Estimates, from a fitted model

For each compound: ML-estimated bulk modulus [gigapascals]; ML-estimated total thermal conductivity [W/(cm K)]; ML-estimated volume per atom V₀ [Å^3]
Mn₂C₃O₁₀ | 41 0.071 11.2
Na₄SbCo₂F₁₅ | 35 0.0158 13.3
HgEr₂O₄ | 130 0.0268 14.5
Mg₀.₉Mn₀.₁Cr₂O₄ | 190 0.093 10.4
Ba₀.₉Sr₀.₁Ti₂O₅ (Cmcm, No. 63) | 130 0.0220 12.7
Ti₂AsO | 150 0.058 13.7
Ba₅Tl₂Ge₇ | 40 0.0274 30
Tm2SrPdO5 | 150 0.0222 13.0
Pr₂Zr (Fd3̄m, No. 227) | 42 0.085 31
BaCe0.81Y0.19O2.925 (Pnma) | 100 0.0239 16.9
V₀.₉₂Co₀.₀₈ (Im3̄m, No. 229) | 170 0.259 13.5
Al₀.₅₆In₀.₄₄Sb | 53 0.066 31
RbN₂.₉₇W₀.₀₃ | 17 0.0153 18.9
MgH | 43 0.71 12.1
CePdAsC₀.₉₈F₀.₀₂ (P4/nmm, No. 129) | 100 0.0373 18.2
Sr₂CePdO₆ | 130 0.0277 13.7